Crystal	Theory	Remark	φBn [eV]
LaPd5 contact to Si(110)	ML-r²SCAN with HSE06 band edges	this method failed a lab check	0.62
Sc3RuC4 contact to β-Ga2O3(100)	ML-r²SCAN with HSE06 band edges	this method failed a lab check	0.00